Predictions of a model fitted to DFT for possibly hypothetical materials.

Calculations on Tl3Re on amorphous HfSiO4 with ML-DFT (r2SCAN) (remark: a learned potential made the glass) yield a unrelaxed work of separation of 0.3 J/m².
Calculations on C14H16O5 in P-1 with ML-r2SCAN+rVV10 (remark: without LO-TO splitting) yield a highest zone-center phonon frequency of 3265 cm⁻¹.
Calculations on C11H16O3 in C2221 with ML-r2SCAN+rVV10 yield a shear modulus of 6 GPa.
Calculations on the iron(110)–lanthanum gallate (120) (orthorhombic perovskite type) interface with ML-r2SCAN+rVV10 with HSE06 band edges yield an electron barrier of 2.1 eV.
With ML-HSE06+SOC, we obtain for In0.3125Ga0.6875As/Al0.8125Ga0.1875As on GaAs(001) (remark: this method failed a lab check) a hole barrier from the first layer into the second of 0.6 eV.
With ML-r2SCAN+rVV10 on a learned potential's paths, we obtain for Cs vacancy hopping in CsP₃SnZn₂ in No. 40 (ion charge: 2, path: the easiest) a migration barrier of 0.9 eV.
Calculations on CaNa₄O₈SrTi₂ in No. 7 with ML-DFT (r2SCAN) yield a predicted band gap of 4.4 eV.
With ML-r2SCAN+rVV10 with HSE06 band edges, we obtain for the magnesium(0001)–indium tantalate (010) (wolframite type) interface an electron barrier of 1.1 eV.
Calculations on a (0001) slab of GeSc₂Se₄ in No. 166 with ML-r2SCAN+rVV10 yield an ionization potential of 6.2 eV.
With ML-r2SCAN+rVV10 with HSE06 band edges, we obtain for I4/mmm TiH2(101) on I-42m Cu2HgGeS4(001) (remark: this method failed a lab check) an electron barrier of 0.3 eV.
Calculations on V_{Ni}[0] in As₇BiNi₈ in No. 216 (Ni-rich) with ML-DFT (r2SCAN) yield a formation energy of 0.4 eV.
Calculations on Sc3S7N2 in P-3m1 with ML-DFT (r2SCAN) yield a resistivity at 300 K of 67 μΩ cm.